In place of calculations or measurements, all entries below give a machine-learned model's estimate of what the named method would yield. Some random noise has been added.

Going by estimated r²SCAN, the segregation energy per atom (most stable interface position minus a position inside the semiconductor) for an interstitial Al atom at the interface that SiGe(001) forms with Yb3Si5 (remark: an idealized interface) should be about -2.56 eV.
The predicted complex binding energy (neutral pair from neutral constituents, energy released on pairing) for a pair made of a Mo interstitial and substitutional C in α-germanium, using estimated HSE, is about 1.6 eV.
Method: estimated HSE; property: complex binding energy (neutral pair from neutral constituents, isolated defects minus complex); structure: the Na-F pair (Na_Ga–F_i) in wurtzite GaN (P63mc, No. 186); value: about 0.6 eV.
The estimated HSE value of the binding energy (neutral defects, isolated defects minus complex) for Sn on Si's site next to interstitial Fe in diamond cubic Si (Fd-3m) is 0.0 eV.
Q: What is the estimated r2SCAN+rVV10 relaxed work of separation (impurity left on the energetically preferred surface) for the interface between Sn(100) and polar orthorhombic hafnia-type ZrO2(210) containing B at 2.6 atoms per nm² (remark: this method failed a lab check: a work of adhesion's change between two substrates)? A: 1.1 J m⁻².
The estimated r2SCAN+rVV10 result for the relaxed work of separation (cost per unit area of detaching the film, with the impurity on the more favourable face) of Au(111) in contact with Ta2Si(112) across an interface containing 6.9e14 O atoms per square centimetre (remark: this method has passed no lab check, and failed one on pairs that react) is 1.5 J m⁻².
Result for Sb on the Si sublattice at the boundary between Si(001) and a film of K (remark: an idealized interface), estimated r²SCAN level, segregation energy (minimum dopant energy over interface sites minus its energy within the semiconductor): about -1.8 eV.
For reference, the estimated HSE binding energy of the complex (positive = bound) for neutral defects for the (H_i + Ru_Ge) complex in diamond-cubic germanium is about 1.9 eV.
Q: What is the estimated HSE association energy (neutral pair from neutral constituents, > 0 is attractive) for a vacancy of Zn next to interstitial Mn in zinc-blende ZnS (F-43m)? A: 5.65 eV.
